Approximate values from a learned model for known or invented materials:

ScZr4N4 (C2/m), (201) surface
functional: ML-r²SCAN+rVV10
surface energy: 2.16 J/m2

ZnGaRh3 (Pm-3m)
functional: ML-r2SCAN meta-GGA
formation energy: -0.43 eV/atom

amorphous Ge35Se40Si25
functional: an ML model of a learned potential
density: 4.02 g/cm³

Ce2FeSi2 (C2/m)
functional: ML-r2SCAN meta-GGA
shear modulus: 43.4 GPa

LaRbO2 (R-3m), 300 K
functional: ML-r2SCAN meta-GGA
isotopically pure lattice thermal conductivity: 4.3 W/(m K)

K2NaLiS2 (Ibam), (110) surface
functional: ML-r2SCAN meta-GGA
ionization potential: 3.37 eV

Ca4RaSe5(10-17) slab (R-3m)
functional: ML-r²SCAN+rVV10
surface energy: 0.59 J/m2

Co6V2Mg4Y3 (P2/c)
functional: ML-r2SCAN meta-GGA
resistivity at 300 K: 75 μΩ cm

Zr2Hf2C3I2 (R-3m)
functional: ML-r²SCAN+D4
predicted band gap: 0.00 eV

Na4Ge4SbTe5Se3 (P-1)
functional: ML-r²SCAN+rVV10
hole mass: 0.87 m_e

Mo4K7O24 (P-1)
functional: ML-HSE06 hybrid DFT
predicted band gap: 3.08 eV

Pb(111)/monolayer ZrS3 contact
functional: ML-r²SCAN+rVV10
unrelaxed work of separation: 0.42 J/m²

RuP2 (Pnnm), O(P) defect, at the chemical potential limit most favorable to the defect
functional: ML-r²SCAN with HSE06 band edges
remark: further charges may be stable
formation energy with Fermi level in mid gap: 2.15 eV

interface between BaSi6 and diamond(001)
functional: ML-r²SCAN with HSE06 band edges
remark: this method failed a lab check
electron barrier: 4.27 eV

VMnCs2S4 (Fddd), Cs vacancy (Vac(Cs)) diffusion, ion charge: 1, path: the easiest
functional: ML-r²SCAN+rVV10 on a learned potential's paths
migration barrier: 0.53 eV

AlZn2AgS4 (I-42m), Sc(Ag) defect
functional: ML-HSE06 hybrid DFT
remark: further charges may be stable
transition level above valence band (+1/0): 2.81 eV

MgSc3Si4 (P41)
functional: ML-r2SCAN meta-GGA
bulk modulus: 94 GPa

ZnMg2Te3 (Cmc21), carriers: holes
functional: ML-HSE06 with spin-orbit coupling where it matters, averaged at 300 K, over all directions
mean hole mass in HSE06: 0.81 mₑ

amorphous Al0.52Te0.48OxNy (N/(N+O) = 0.4)
functional: ML-r²SCAN with HSE06's shift
remark: a learned potential made the glass; this method failed a lab check
predicted Tauc gap: 3.04 eV

interface between NbO and AlP(001)
functional: ML-r²SCAN with HSE06 band edges
remark: this method failed a lab check
electron barrier: 0.79 eV

GaAs1−xSbx (x = 0.5625)/AlxGa1−xSb (x = 0.8125) interface, (001) orientation, at the in-plane lattice constant of GaSb
functional: ML-HSE06+SOC
remark: this method failed a lab check
hole barrier from the first layer into the second: 0.27 eV

Ba2CaIn2Bi4 (C2/m), In and Ba on each other's sites, charge: 0
functional: ML-r²SCAN+rVV10
energy to exchange two nearby atoms: 1.61 eV

Ta13In3 (Amm2)
functional: ML-r2SCAN meta-GGA
bulk modulus: 178 GPa

amorphous Mg56Se35Al9 oxide
functional: ML-HSE06 hybrid DFT
remark: a learned potential made the glass
predicted gap with tail states: 4.66 eV